LiN4NbThZn [I-4] | ML-DFT-r2SCAN | electronic permittivity by r2SCAN 7.1